Estimates, from a fitted model

ML-estimated total thermal conductivity [W/(m K)]:
NdTlO2 is 1.62
K4SiS6 is 0.87
Al0.8B0.2N is 12.6
RbAsS2 is 1.19
FeAs3 is 6.1
BaZn4O5 is 2.92
H2TiO3 is 2.97
BiPdS is 6.8
Rb2Sm3ZnF13 is 1.41
LiCaSi is 2.81
Rb2SnTe3 is 0.61
MnTa4Se8 is 2.55
Ba0.78Sr0.22F2 is 3.15
BeBr is 8.2
ZnPtP is 10.9
BaCu2La2 is 6.0
Ru2O2.9S0.1 is 10.8
TlH is 19.9
Fe2GeSe4 (P21) is 2.03
Cd0.46Mn0.54Te is 1.99
Ga3Co0.9Ca0.1 (P42/mnm) is 8.3
Sn3S4Cl is 0.93
Cd2Ni is 72
Nd2Ge2O7 is 2.21